Properties predicted by machine learning for materials that may not exist.

ML-HSE run on K2(SeH)Br (space group P2_1/m, #11) finished: estimated band gap with spin-orbit coupling = 4.07 eV